Neural-network predictions for real and hypothetical materials

Sr2V12SiSn3SbRh7 (space group P4mm) by ML-r2SCAN -> interband imaginary permittivity ε″ at 5 eV 9